A fitted model's guesses for materials that may not exist

SnVTe4 in C2/m by ML-r2SCAN+rVV10 -> ω_p,max 3.01 eV
orthorhombic CaCoZn3 in Cmcm by ML-DFT-r2SCAN -> ω_p,max 3.69 eV
orthorhombic In4HgAs3 in Pmm2 by ML-r2SCAN+rVV10 -> ω_p,max 4.57 eV
tetragonal La2Zn3SnGe4 in P-4m2 by ML-DFT-r2SCAN -> ω_p,max 5.72 eV
trigonal TaTi3CrIn3 in P3 by ML-DFT-r2SCAN -> ω_p,max 2.82 eV
orthorhombic Mg3Zr12SN4O in Cmmm by ML-DFT-r2SCAN -> ω_p,max 3.00 eV
rhombohedral Y2PuMg6Pd24 in R3m by ML-DFT-r2SCAN -> ω_p,max 3.19 eV
orthorhombic Sr2Pd2Al in Immm by ML-DFT-r2SCAN -> ω_p,max 5.50 eV
Ca4RhPt in C2/c by ML-DFT-r2SCAN -> ω_p,max 3.27 eV
monoclinic Ca2GaSi in P2_1/m by ML-DFT-r2SCAN -> ω_p,max 3.21 eV
rhombohedral Dy2Fe14Al3 in R-3m by ML-DFT-r2SCAN -> ω_p,max 3.19 eV
YIn4 in I4/mmm by ML-DFT-r2SCAN -> ω_p,max 5.29 eV
orthorhombic BiSb3Pd12 in Pmm2 by ML-DFT-r2SCAN -> ω_p,max 4.71 eV
Y2Zr4AgSn in P-3m1 by ML-DFT-r2SCAN -> ω_p,max 2.60 eV
hexagonal Hf10V3InSN14 in P-6m2 by ML-DFT-r2SCAN -> ω_p,max 2.87 eV
Y6Hf2Ga2As3N2 in R-3m by ML-r2SCAN+rVV10 -> ω_p,max 2.98 eV
tetragonal Y3MgZn6Ga7Ni5 in I-4 by ML-DFT-r2SCAN -> ω_p,max 4.62 eV
orthorhombic Sn2Rh3Ag3 in Pmmm by ML-DFT-r2SCAN -> ω_p,max 3.67 eV
monoclinic Zr2Cr3Fe in C2/m by ML-DFT-r2SCAN -> ω_p,max 3.07 eV
Ba2Sr3Ca5 in C2/c by ML-DFT-r2SCAN -> ω_p,max 1.57 eV
orthorhombic W3Cu in Imm2 by ML-DFT-r2SCAN -> ω_p,max 6.16 eV
monoclinic Sr2InSbGe in P2_1/m by ML-r2SCAN+rVV10 -> ω_p,max 0.51 eV
orthorhombic Sc2Sn in Pnma by ML-DFT-r2SCAN -> ω_p,max 1.99 eV
tetragonal W4Co3Zn in P4/mmm by ML-DFT-r2SCAN -> ω_p,max 4.97 eV